Machine-learning estimates, not calculations

Calculations on LaPt<sub>2</sub> (111) on a tetragonal PbTiO<sub>3</sub> (100) substrate with ML-predicted r²SCAN+rVV10 (remark: this method failed a lab check: work of separation) yield a work of separation W<sub>sep</sub> of 2.59 J/m^2. Calculations on Cmce Ga(100) on F-43m GaSb(111)A with ML-predicted r²SCAN+rVV10 (remark: this method failed a lab check: work of separation) yield a work of separation W<sub>sep</sub> of 1.15 J/m^2. With ML-predicted r²SCAN+rVV10, we obtain for Ti<sub>2</sub>GaN (0001) on an In (110) substrate a work of separation W<sub>sep</sub> of 3.03 J/m^2. With ML-predicted r²SCAN+rVV10, we obtain for VIr<sub>3</sub> (111) on an Ir<sub>3</sub>Si (101) substrate a work of separation W<sub>sep</sub> of 5.68 J/m^2.